Estimates, from a fitted model

For each compound: ML-estimated E_g [electron volts]; ML-estimated bulk modulus K [GPa]; ML-estimated thermal conductivity k [W/m·K]; ML-estimated melting point [K]
Fe2SeO4: 2.2, 88, 2.74, 1247
Sr2B6H4O13: 6.7, 57, 2.04, 977
GeAs2S5: 2.5, 13.5, 1.90, 668
H3C2N2B0.96Co0.04: 3.5, 13.8, 5.4, 536
La1.85Bi0.15O3: 4.4, 118, 2.10, 2202
BaAl6H8O14: 6.8, 97, 3.37, 1148
Sc2Cu3F12: 4.3, 35.2, 2.58, 1112
NaYSe2: 3.2, 40.9, 3.12, 1698
RbBaAuS3: 2.2, 26.1, 0.76, 1089
Ta4Ga0.5B0.5Se8: 0.20, 86, 1.32, 1664
Cs2SnBr3Cl3: 3.5, 10.5, 0.58, 773
Ge0.94O0.06Sb2Te4: 0.40, 34.2, 0.69, 790
Cs2SnBr4.3Cl1.7: 3.3, 10.5, 0.53, 776
SmPS: 1.3, 90, 2.64, 1858
Pb0.6Sn0.4Se0.79Te0.21: 0.13, 47.7, 0.89, 1143
LiLaZnP2: 0.9, 68, 3.10, 1600
P4_2/mnm CuPS2.8Te0.2: 2.1, 28.7, 1.56, 847
Fe1.07Ga1.94O3.68S0.32: 2.4, 150, 4.35, 1784
H8SeN2F6: 4.6, 15.5, 1.05, 321
AgAl0.99Ga0.01Te2: 2.2, 44.5, 1.18, 1105
Sn0.2Ti0.8TeSe4: 0.9, 29.6, 0.80, 880
Sr2Sb2Se2.75S0.25O2: 1.7, 37.5, 0.82, 1116
Ge0.5Sn0.5S: 1.4, 39.6, 1.09, 919
C3S7.94Se0.06: 2.5, 11.5, 2.98, 440